Surrogate-model predictions for real and hypothetical materials (not calculations).

Within ML-DFT-HSE06, the (101) surface of Sc(NH3)Br3 (space group P-1) (from the bulk band edges) is found to have a valence band maximum below the vacuum level of 7.51 eV.